crystal, space group, theory, estimated band gap [eV]
Be25 Se27 Sn1, I4mm, ML-HSE, 1.65
K1 Rb1 Si1 Te3, P2/m, ML-HSE, 1.80
C17H15ClO2S, P-1, ML-HSE, 3.90
As3 Na3 S7 Si3 V1, P1, ML-HSE, 2.34
Br3 Cd2 Cl7 Li6, Cm, ML-G0W0 with spin-orbit coupling, 5.93
As6 C3 La1, P21/m, ML-HSEsol, 0.00
Lu1 Rb1 Te2, R-3m, ML-DD-RSH-CAM with spin-orbit coupling, 2.18
B1 Ba1 Li1 S3, P21/c, ML-DD-RSH-CAM with spin-orbit coupling, 4.22
Ga4 Sb2 Se1 Sn1, I-42m, ML-GW (G0W0@r2SCAN), 0.61
Ag1 Ga1 Se2, I-42d, an ML model of an optimally tuned hybrid with spin-orbit coupling, 1.66
beta-CdC2O4, -, ML-HSE, 5.03
As1 F8 H3, C222, ML-HSE, 7.92
Al1 Ca2 N4 Sb1, P21, ML-HSE, 3.27
Cd1 Ga8 Mg7 N8 O8, P1, ML-HSE, 2.90
C20H28S4, P-1, ML-HSE, 3.87
O5 Sc2 Zr1, P-1, ML-HSE, 5.50
P1 S2 Sc6 Te3, C2/m, ML-HSE, 0.00
Ag1 F1 Na1 O4 S1, Pmc21, ML-HSE, 2.02
Ca2 Cu3 O6, Fmmm, ML-HSE, 0.18
Cd1 O40 Pb7 Te16, P-1, ML-HSE06+D3, 3.85
SrAl2Te4, Cccm, ML-HSE, 2.21
Pa3Ta2B5O20, Amm2, ML-HSE, 4.34
Hf1 O8 Ti2 Zr1, I4/mmm, ML-HSE, 3.81
K1 O2 Ta1, R3m, ML-G0W0@HSE06 with spin-orbit coupling, 2.27